PbOS (space group Cmce) was studied in ML-DFT-r2SCAN, where its electronic polarisability equals 8.2 Å³ per formula unit. Within ML-DFT-HSE06, Pt<sub>4</sub>Sn<sub>4</sub>Te<sub>3</sub>S (space group R3) is found to have an electronic polarisability of 47.9 Å³ per formula unit. Within ML-DFT-HSE06, MgCrTi(AsO<sub>4</sub>)<sub>3</sub> (space group R3c) is found to have an electronic polarisability of 23.7 Å³ per formula unit. Ba7GaBO13 (space group P2) was studied in ML-DFT-HSE06, where its electronic polarisability equals 39.8 Å³ per formula unit. Within ML-DFT-HSE06, AgBiSnS<sub>4</sub> (space group Imma) is found to have an electronic polarisability of 28.5 Å³ per formula unit. dicalcium magnesium disilicate (Ca<sub>2</sub>MgSi<sub>2</sub>O<sub>7</sub>) (space group P2<sub>1</sub>/c) was studied in ML-DFT-r2SCAN, where its electronic polarisability equals 13.4 Å³ per formula unit. ScCrTeO6 (space group P-31c) was studied in ML-r2SCAN+U and HSE06, where its electronic polarisability equals 12.1 Å³ per formula unit. Within ML-DFT-HSE06, KIn3Mo2O8(OH)6 (space group R-3m) is found to have an electronic polarisability of 30.3 Å³ per formula unit. ScMoO<sub>4</sub> (space group P4/nbm) was studied in ML-r2SCAN+U and HSE06, where its electronic polarisability equals 9.6 Å³ per formula unit. Within ML-PBEsol+U, SrZn<sub>2</sub>O<sub>3</sub> (space group Cmmm) is found to have an electronic polarisability of 9.9 Å³ per formula unit. Ba3Fe2TeO9 (space group P63/mmc) was studied in ML-DFT-HSE06, where its electronic polarisability equals 25.4 Å³ per formula unit. Within ML-DFT-r2SCAN, Ba<sub>7</sub>V<sub>2</sub>Sn<sub>2</sub>O<sub>16</sub> (space group Cmc2<sub>1</sub>) is found to have an electronic polarisability of 55.1 Å³ per formula unit. Within ML-r2SCAN+U and HSE06, HAlO<sub>2</sub> (space group P6<sub>3</sub>/mmc) is found to have an electronic polarisability of 2.70 Å³ per formula unit. Within ML-r2SCAN and r2SCAN+rVV10, Mn4SiPt3O16 (space group I-4) is found to have an electronic polarisability of 41.0 Å³ per formula unit. GaCoTeO<sub>6</sub> (space group R-3) was studied in ML-PBEsol+U, where its electronic polarisability equals 12.9 Å³ per formula unit. Gd<sub>3</sub>YO<sub>6</sub> (space group Cmc2<sub>1</sub>) was studied in ML-DFT-r2SCAN, where its electronic polarisability equals 18.0 Å³ per formula unit. Within ML-DFT-r2SCAN, Cs<sub>4</sub>CaAs<sub>4</sub>Pb<sub>3</sub>O<sub>16</sub> (space group R-3m) is found to have an electronic polarisability of 52.6 Å³ per formula unit. Within ML-DFT-HSE06, BaAg<sub>2</sub>SnS<sub>4</sub> (space group I222) is found to have an electronic polarisability of 29.4 Å³ per formula unit. Ge<sub>2</sub>Fe<sub>3</sub>CrO<sub>8</sub> (space group R-3m) was studied in ML-DFT-HSE06, where its electronic polarisability equals 22.7 Å³ per formula unit. K6HgS4 (space group P63mc) was studied in ML-r2SCAN and r2SCAN+rVV10, where its electronic polarisability equals 36.7 Å³ per formula unit. Ba<sub>4</sub>N<sub>2</sub>S (space group Cmcm) was studied in ML-DFT-r2SCAN, where its electronic polarisability equals 30.4 Å³ per formula unit. Within ML-DFT-HSE06, La<sub>4</sub>O<sub>3</sub>S<sub>4</sub> (space group C2/m) is found to have an electronic polarisability of 33.4 Å³ per formula unit. Within ML-DFT-r2SCAN, CaAl2C2 (space group I4/mcm) is found to have an electronic polarisability of 11.2 Å³ per formula unit. SrSb<sub>2</sub>O<sub>4</sub> (space group C2/m) was studied in ML-DFT-HSE06, where its electronic polarisability equals 14.7 Å³ per formula unit. SrHf<sub>7</sub>O<sub>15</sub> (space group P-1) was studied in ML-DFT-r2SCAN, where its electronic polarisability equals 35.8 Å³ per formula unit. Cs<sub>2</sub>AgH<sub>4</sub>F<sub>10</sub> (space group C2/m) was studied in ML-r2SCAN+U and HSE06, where its electronic polarisability equals 18.1 Å³ per formula unit. Within ML-DFT-r2SCAN, calcium peroxide (CaO<sub>2</sub>) (space group Pnma) is found to have an electronic polarisability of 3.46 Å³ per formula unit. Within ML-r2SCAN and r2SCAN+rVV10, BaZnSeS (space group R3m) is found to have an electronic polarisability of 15.6 Å³ per formula unit. half-Heusler ScRhTe was studied in ML-DFT-r2SCAN, where its electronic polarisability equals 11.6 Å³ per formula unit. Within ML-DFT-HSE06, sodium ditungstate (Na<sub>2</sub>W<sub>2</sub>O<sub>7</sub>) (space group C2/m) is found to have an electronic polarisability of 15.3 Å³ per formula unit. Within ML-DFT-HSE06, K<sub>3</sub>CoO<sub>3</sub> (space group P-1) is found to have an electronic polarisability of 11.9 Å³ per formula unit.